# ML estimates for materials that may not exist (not simulated directly)

Within ML-r2SCAN+SOC, spinel Al$_2$HgS$_4$ is found to have a valence spin splitting coefficient α of 0.000 eV Å.
GaRbCs$_2$P$_2$ (Ibam, orthorhombic) was studied in ML-r2SCAN+SOC, where its valence spin splitting coefficient α equals 0.000 eV Å.
CuCsTe (P6$_3$/mmc, hexagonal) was studied in ML-r2SCAN+SOC, where its valence spin splitting coefficient α equals 0.000 eV Å.
Within ML-r2SCAN+SOC, Pt$_4$TiHf$_2$Sb$_4$ (I4$_1$/amd, tetragonal) is found to have a valence spin splitting coefficient α of 0.152 eV Å.
Bi$_2$InNaFr$_2$ (P1, triclinic) was studied in ML-r2SCAN+SOC, where its valence spin splitting coefficient α equals 0.703 eV Å.
NaTlCl4 (I41/a) was studied in ML-r2SCAN+SOC, where its valence spin splitting coefficient α equals 0.000 eV Å.
Within ML-r2SCAN+SOC, CsTeF5 (Pnma) is found to have a valence spin splitting coefficient α of 0.000 eV Å.
Within ML-r2SCAN+SOC, Cs6TeF4 (Cmcm) is found to have a valence spin splitting coefficient α of 0.000 eV Å.